| crystal | symmetry | method | B/G |
|---|---|---|---|
| TiHfB4 | P6/mmm | ML-r2SCAN | 1.008 |
| Mg$_{4}$AuPd$_{2}$ | I4/mmm, no. 139 | ML-r2SCAN | 2.53 |
| SrLa$_{2}$Fe$_{2}$PdPt$_{3}$ | C222, no. 21 | ML-r2SCAN | 3.20 |
| B$_{12}$H$_{12}$Cl$_{4}$CdN$_{2}$ | P$\bar{1}$, no. 2 | ML-r²SCAN+rVV10 | 2.26 |